Surrogate-model predictions for known or invented materials (not simulated directly).

## Mn2K3Cl7 (No. 6)
ML-r2SCAN+U+rVV10 results
shear modulus: 11.5 GPa

## GdTa4Ge6 (Cmcm)
ML-GGA-PBEsol results
shear modulus: 80 GPa

## Hf4AuGaN2 (P-6m2)
ML-r²SCAN results
shear modulus: 97 GPa

## MnV6Si (No. 200)
ML-r²SCAN results
shear modulus: 106 GPa